Approximate values from a learned model for materials that may not exist (not first-principles results)

Within ML-r²SCAN+U, Mg2Mn3Zn2NiO8 (Cm) is found to have a shear modulus of 58 GPa.

Within ML-r²SCAN+U, the copper scandium oxide Cu2Sc2O5 (Pna2_1) is found to have a shear modulus of 66 GPa.

Within ML-r²SCAN+rVV10, Ba4Ge3O10 (P2) is found to have a shear modulus of 27.8 GPa.

Within ML-r2SCAN, the hafnium iridium hydride HfIr3H (Pm-3m) is found to have a shear modulus of 176 GPa.

Ba2Ra2Hf5MgO15 (P6_3) was studied in ML-r2SCAN, where its shear modulus equals 85 GPa.

Within ML-r²SCAN+U, the tantalum manganese oxide Ta2Mn3O8 (I-42m) is found to have a shear modulus of 45.6 GPa.

Hf3Ge3As4 (P4/mbm) was studied in ML-PBEsol, where its shear modulus equals 69 GPa.

K2P2S6 (Immm) was studied in ML-r2SCAN, where its shear modulus equals 6.3 GPa.

Within ML-r²SCAN+U+rVV10, SrCoAs2O7 (P2_1/c) is found to have a shear modulus of 36.0 GPa.

Within ML-r²SCAN+rVV10, the barium thulium silver telluride BaTmAgTe3 (Cmcm) is found to have a shear modulus of 20.9 GPa.

the strontium selenide SrSe3 (P2_1/m) was studied in ML-r²SCAN+rVV10, where its shear modulus equals 16.6 GPa.

Within ML-r2SCAN, the palladium tin antimonide Pd4SnSb3 (Imm2) is found to have a shear modulus of 33.1 GPa.

Within ML-r²SCAN+rVV10, the potassium copper oxide KCu2O3 (Immm) is found to have a shear modulus of 31.6 GPa.

CoSc2VN4 (Pmn21) was studied in ML-r2SCAN, where its shear modulus equals 72 GPa.

Within ML-r2SCAN, Zr3GeO8 (Pnnm) is found to have a shear modulus of 82 GPa.

Within ML-r²SCAN+rVV10, Mn8B12O25 (P-43m) is found to have a shear modulus of 78 GPa.